Estimated by a model fitted to DFT

## film of Ru(0001) on MgV$_2$O$_6$(001)
surrogate r2SCAN+rVV10 results
remark: this method failed a lab check: work of separation
work per unit area to separate the interface into two free surfaces: 1.35 J m⁻²